Crystal & Space group & Case & Theory & Result \\
\hline
AgAs$_2$Ge$_6$ & P$\bar{6}$2m & - & ML-r²SCAN & 700–1350 nm absorption cross section per volume of a sphere in water in the small-particle limit 4.0 μm²/μm³ \\
Pt$_2$Sc$_2$Sr & P4/mbm & neutral $\mathrm{V_{Sc}}$ & ML-r²SCAN & net magnetic moment of the vacancy supercell relative to the pristine supercell 0.00 μ_B \\
Nb3Ni8Ga & P6/mmm & - & ML-r²SCAN & lowest free-carrier plasma energy 2.3 eV \\
HfMo6 & I4/mmm & - & ML-r²SCAN & localized surface plasmon resonance quality factor −ε$_1$/ε$_2$ at 633 nm 0.1 \\